formula, space group, method, result
LiRaH3, Pm-3m, ML-DFT (r2SCAN), clamped-ion dielectric permittivity ε(∞) 4.28
GdO9Ta3, P2_1/m, ML-hybrid DFT (HSE06), clamped-ion dielectric permittivity ε(∞) 4.54
H8N2NiO4P4, C2/m, ML-r2SCAN+rVV10 and HSE06, clamped-ion dielectric permittivity ε(∞) 2.74
CaTa2O6 (calcium metatantalate), Pmma, ML-DFT (r2SCAN), ion-clamped dielectric constant (r²SCAN) 4.67